At the ML-HSE level, a F-site vacancy (V_F) in AsF6HK2 (P1, triclinic) (remark: further charges may be stable) shows a trap level E_t − E_v (1+/0) of 3.69 eV.

At the ML-r2SCAN with HSE06 band edges level, interstitial O in Sc3Al5O12 (Ia-3d) (remark: further charges may be stable) shows a trap level E_t − E_v (1+/0) of 1.18 eV.

According to ML-r2SCAN with HSE06 band edges, V on Cu's site in CuAl3As2Se2 (P-4m2) (remark: further charges may be stable) has a trap level E_t − E_v (1+/0) of 1.58 eV.

According to ML-HSE, Ge on the Ag site (Ge_Ag) in Ag2CdGeTe4 (I-42m, tetragonal) (remark: further charges may be stable) has a trap level E_t − E_v (1+/0) of 0.58 eV.

At the ML-HSE level, substitutional Au on the Te site in TiGeTe₆ (No. 12) (remark: further charges may be stable) shows a trap level E_t − E_v (1+/0) of 0.16 eV.

At the ML-DD-RSH-CAM level, Sn on the Fe site (Sn_Fe) in CdFeP4Sn2 (I-4, tetragonal) (remark: further charges may be stable) shows a trap level E_t − E_v (1+/0) of 1.14 eV.

At the ML-r2SCAN+rVV10 with HSE06 band edges level, a F dopant on a Se site (F_Se) in ordered WSe0.5S1.5 (Pm, monoclinic) (remark: further charges may be stable) shows a trap level E_t − E_v (1+/0) of 0.75 eV.

At the ML-HSE level, the H interstitial (H_i) in In2Se3 (R3m, rhombohedral) (remark: further charges may be stable) shows a trap level E_t − E_v (1+/0) of 1.07 eV.